Estimates, from a fitted model

For each compound: ML-estimated average atomic volume [Å³]; ML-estimated shear modulus μ [gigapascals]; ML-estimated Debye characteristic temperature [K]; ML-estimated incompressibility [GPa]
Tl21Zn25 | 22, 7.6, 112, 42.7
Mo6Cl16O | 23, 11, 189, 23.4
Ta0.985S1.6Se0.4 | 20, 32, 229, 52
O4H3BrCuN2 | 12.0, 9, 233, 17.0
Nb7H6SN2Cl2 | 12.1, 58, 379, 117
FePb5I2 | 32, 10, 105, 27.6
NaP2WO8 | 13.2, 29, 386, 43.0
Cs3Sc6BrO10 | 17.1, 41, 374, 84